formula & symmetry & functional & hole mass (along c) [m_e] \\
\hline
NaY2AlS5 & Cmc21 & ML-r2SCAN & 1.83 \\
Rb$_{13}$Ag$_2$P$_5$ & P$\bar{3}$m1, no. 164 & ML-r²SCAN+rVV10 & 5.3 \\
MnV4O12 & C2/c & ML-r²SCAN+U & 8.3 \\
RbCd2GaS4 & I-42m & ML-r2SCAN & 1.21 \\